Machine-learning estimates, not calculations

| Compound | Space group | Case | Functional | Result |
|---|---|---|---|---|
| β-Ga2O3 | C2/m | N on O's site next to interstitial N | ML-estimated DFT-HSE06 | E$_{b}$ ((N$_\text{O}$-N$_\text{i}$)[0] formed from N$_\text{O}$[0] + N$_\text{i}$[0], positive if bound) 1.61 eV |
| m-hafnium dioxide | - | C$_\text{Hf}$-W$_\text{Hf}$ | ML-DFT-HSE06 | E$_{b}$ ((C$_\text{Hf}$-W$_\text{Hf}$)[4−] formed from C$_\text{Hf}$[4−] + W$_\text{Hf}$[0], positive if bound) 0.88 eV |
| alpha-aluminium oxide | R-3c, #167 | Re$_\text{Al}$-Mn$_\text{i}$ | ML-predicted DFT-HSE06 | E$_{b}$ ((Re$_\text{Al}$-Mn$_\text{i}$)[0] formed from Re$_\text{Al}$[0] + Mn$_\text{i}$[0], positive if bound) 1.48 eV |
| quartz (silicon dioxide) | P3$_{2}$21, #154 | C$_\text{i}$-Na$_\text{i}$ | surrogate DFT-HSE06 | E$_{b}$ (E$_{F}$ at the VBM, positive if bound) -1.62 eV |
| monoclinic zirconium oxide | - | Hf$_\text{Zr}$-N$_\text{i}$ | surrogate DFT-HSE06 | E$_{b}$ ((Hf$_\text{Zr}$-N$_\text{i}$)[1+] formed from Hf$_\text{Zr}$[0] + N$_\text{i}$[1+], positive if bound) 0.01 eV |
| wurtzite aluminium nitride | - | Li$_\text{Al}$-V$_\text{Al}$ | ML-DFT-HSE06 | E$_{b}$ ((Li$_\text{Al}$-V$_\text{Al}$)[2−] formed from Li$_\text{Al}$[2−] + V$_\text{Al}$[0], positive if bound) 0.23 eV |
| cubic zinc(II) selenide | - | Mo$_\text{Zn}$-Y$_\text{Zn}$ | ML-estimated DFT-HSE06 | E$_{b}$ (neutral defects, positive if bound) 0.52 eV |
| romarchite (stannous oxide) | - | Ag$_\text{Sn}$-Mg$_\text{Sn}$ | ML-DFT-HSE06 | E$_{b}$ ((Ag$_\text{Sn}$-Mg$_\text{Sn}$)[1−] formed from Ag$_\text{Sn}$[1−] + Mg$_\text{Sn}$[0], positive if bound) 0.18 eV |
| rutile stannic oxide | P4$_{2}$/mnm, #136 | Li$_\text{Sn}$-Si$_\text{Sn}$ | ML-estimated DFT-HSE06 | E$_{b}$ ((Li$_\text{Sn}$-Si$_\text{Sn}$)[2−] formed from Li$_\text{Sn}$[2−] + Si$_\text{Sn}$[0], positive if bound) 0.77 eV |
| quartz-type germanium oxide | - | Ti$_\text{Ge}$-Y$_\text{Ge}$ | ML-DFT-HSE06 | E$_{b}$ (neutral defects, positive if bound) 0.46 eV |
| zincblende aluminium arsenide | - | Fe$_\text{Al}$-O$_\text{i}$ | ML-predicted DFT-HSE06 | E$_{b}$ (E$_{F}$ at the VBM, positive if bound) 0.26 eV |
| zinc-blende SiGe | F-43m | Ta on Si's site next to a vacancy of Ge, an ordered alloy | surrogate DFT-HSE06 | E$_{b}$ ((Ta$_\text{Si}$-V$_\text{Ge}$)[0] formed from Ta$_\text{Si}$[1+] + V$_\text{Ge}$[1−], positive if bound) 1.68 eV |
| ZrSiO4 | I41/amd | Cu on Zr's site next to Ge on Si's site | ML-estimated DFT-HSE06 | E$_{b}$ ((Cu$_\text{Zr}$-Ge$_\text{Si}$)[3−] formed from Cu$_\text{Zr}$[3−] + Ge$_\text{Si}$[0], positive if bound) 0.24 eV |
| beta-Si3N4 | P63/m | Ga on Si's site next to Zn on Si's site | ML-predicted DFT-HSE06 | E$_{b}$ (E$_{F}$ at midgap, positive if bound) -1.31 eV |
| wurtzite zinc(II) oxide | - | In$_\text{Zn}$-La$_\text{Zn}$ | ML-predicted DFT-HSE06 | E$_{b}$ (E$_{F}$ at the CBM, positive if bound) -0.43 eV |
| 4H-carborundum | - | Cd$_\text{C}$-P$_\text{C}$ | ML-DFT-HSE06 | E$_{b}$ ((Cd$_\text{C}$-P$_\text{C}$)[0] formed from Cd$_\text{C}$[1−] + P$_\text{C}$[1+], positive if bound) 0.44 eV |
| rhombohedral lanthanum aluminum oxide | - | Sr$_\text{La}$-Ti$_\text{Al}$ | ML-predicted DFT-HSE06 | E$_{b}$ ((Sr$_\text{La}$-Ti$_\text{Al}$)[1−] formed from Sr$_\text{La}$[1−] + Ti$_\text{Al}$[0], positive if bound) 0.03 eV |
| diamond cubic elemental silicon | Fd-3m, #227 | Al$_\text{Si}$-W$_\text{Si}$ | ML-predicted DFT-HSE06 | E$_{b}$ ((Al$_\text{Si}$-W$_\text{Si}$)[0] formed from Al$_\text{Si}$[1−] + W$_\text{Si}$[1+], positive if bound) 0.86 eV |
| wurtzite gallium(III) nitride | P6$_{3}$mc, #186 | Li$_\text{Ga}$-Ga$_\text{i}$ | ML-DFT-HSE06 | E$_{b}$ ((Li$_\text{Ga}$-Ga$_\text{i}$)[1+] formed from Li$_\text{Ga}$[2−] + Ga$_\text{i}$[3+], positive if bound) 5.58 eV |
| zinc-blende InP | F-43m | Mn on In's site next to Ta on In's site | ML-estimated DFT-HSE06 | E$_{b}$ ((Mn$_\text{In}$-Ta$_\text{In}$)[1+] formed from Mn$_\text{In}$[1−] + Ta$_\text{In}$[2+], positive if bound) 0.68 eV |
| c-boron nitride | - | C$_\text{B}$-Na$_\text{i}$ | surrogate DFT-HSE06 | E$_{b}$ ((C$_\text{B}$-Na$_\text{i}$)[2−] formed from C$_\text{B}$[1−] + Na$_\text{i}$[0] + e⁻, positive if bound) 2.13 eV |
| hafnium zirconate (HfZrO$_{4}$) | Pc, #7 | Zn$_\text{Zr}$-V$_\text{O}$, ordered alloy structure | estimated DFT-HSE06 | E$_{b}$ (neutral defects, positive if bound) 7.07 eV |
| diamond-cubic germanium | - | Al$_\text{Ge}$-Ni$_\text{i}$ | surrogate DFT-HSE06 | E$_{b}$ (E$_{F}$ at midgap, positive if bound) 0.18 eV |
| hafnium orthosilicate (HfSiO$_{4}$) | I4$_{1}$/amd, #141 | Mg$_\text{Hf}$-Si$_\text{Hf}$ | ML-predicted DFT-HSE06 | E$_{b}$ (neutral defects, positive if bound) 1.01 eV |